Surrogate-model predictions for possibly hypothetical materials (not calculations).

CaMg8Ir4 (space group I4/mmm) was studied in ML-r2SCAN meta-GGA, where its spectral reflectance R(λ) at 450 nm equals 43.5 %.